Q: What does ML-r2SCAN+rVV10 give for AgCrS2O8 [C2/m]?
A: The largest spin moment within a sphere is 2.43 μB.

Q: What does ML-r2SCAN+U give for AlMoVO6 [P4_2nm, no. 102]?
A: The largest spin moment within a sphere is 0.78 μB.

Task: estimate the ML-DFT (r2SCAN) result for Ra2GdK5S6 [C2/m].
Answer: largest spin moment within a sphere 6.98 μB

Q: What does ML-DFT (r2SCAN) give for SrLa3Cu4O10 [Pm]?
A: The largest spin moment within a sphere is 0.50 μB.

Q: What does ML-DFT (r2SCAN) give for Eu3FeIr2Rh6 [P3, no. 143]?
A: The largest spin moment within a sphere is 6.42 μB.

Q: What does ML-DFT (r2SCAN) give for MnPt5B2 [Immm]?
A: The largest spin moment within a sphere is 4.15 μB.

Q: What does ML-DFT (r2SCAN) give for ScMnAg4 [P4/mmm, no. 123]?
A: The largest spin moment within a sphere is 4.19 μB.

Task: estimate the ML-DFT (r2SCAN) result for MnSiON [Pca2_1, no. 29].
Answer: largest spin moment within a sphere 3.71 μB